Estimates from a network trained on simulations for known or invented materials

With ML-DFT (r2SCAN), we obtain for V12ZnPdPtAu (space group Pm-3) a largest atom-resolved magnetic moment of 0.78 Bohr magnetons.